Machine-learning estimates, not calculations

W(110) [Im-3m]/Th2N2Te(102) [I4/mmm] junction by ML-estimated r2SCAN+rVV10 (remark: this method failed a lab check: work of separation) → separation work 1.65 J/m²